Calculated results with some random noise added

formula & symmetry & case & functional & result \\
\hline
monoclinic hafnium oxide & - & complex of substitutional Ta on the Hf site and substitutional Y on the Hf site (TaHf–YHf) & approximate HSE & E$_{bind}$ for E$_F$ at the CBM (> 0 is attractive) -0.31 eV \\
HfZrO4 & Pc & C on O's site next to Ti on Hf's site, an ordered alloy & approximate HSE & E$_{bind}$ for C$_{\mathrm{O}}^{2+}$ + Ti$_{\mathrm{Hf}}^{0}$ -> (C$_{\mathrm{O}}$-Ti$_{\mathrm{Hf}}$)$^{2+}$ (> 0 is attractive) 1.81 eV \\